ML-r2SCAN+rVV10 predicts that TlTmTe₂ (R3̄m) has a longitudinal sound speed of 3.0 km/s.
ML-r²SCAN gives Na3MoN3 (Cmc21) a longitudinal sound speed of 5.7 km/s.
ML-r²SCAN gives Ba12Hg6In (Im-3) a longitudinal sound speed of 2.1 km/s.
ML-r2SCAN+rVV10 predicts that YAuS₂ (Fm3̄m) has a longitudinal sound speed of 3.8 km/s.
ML-r²SCAN gives Zn₃Sn₇ (C2/m) a longitudinal sound speed of 3.1 km/s.
ML-r²SCAN predicts that NiRhCu2 (C2/m) has a longitudinal sound speed of 5.4 km/s.
ML-r²SCAN gives Au₂Sc (P2₁/m) a longitudinal sound speed of 3.8 km/s.
ML-r²SCAN gives LiBa₃As₂H (Pnma) a longitudinal sound speed of 3.6 km/s.
ML-r²SCAN predicts that Nb4CoIr3 (P4mm) has a longitudinal sound speed of 5.2 km/s.
ML-r²SCAN predicts that FeAg₄Ir (Pmmm) has a longitudinal sound speed of 4.0 km/s.
ML-r²SCAN gives MoAl2Ge (P21/c) a longitudinal sound speed of 6.6 km/s.
ML-r2SCAN+rVV10 gives SrYAuSe3 (Cmcm) a longitudinal sound speed of 3.4 km/s.
ML-r2SCAN+rVV10 predicts that Sn₄BiSe₃ (I4/mmm) has a longitudinal sound speed of 3.5 km/s.
ML-r2SCAN+rVV10 predicts that C24H34O14 (P-1) has a longitudinal sound speed of 4.1 km/s.
ML-r2SCAN+rVV10 predicts that Y₆MgGe₂Se₁₄ (P3) has a longitudinal sound speed of 4.2 km/s.
ML-r²SCAN gives SnP₂ (Pa3̄) a longitudinal sound speed of 5.3 km/s.